Machine-learning estimates, not calculations

compound & case & functional & binding energy (attraction positive) for Hf_C(0) + Mg_C(-2) → Hf_C–Mg_C(-2) [eV] \\
\hline
diamond & Hf-on-C substitution as a nearest neighbour of Mg occupying one C site & ML-predicted HSE06 & 0.78 \\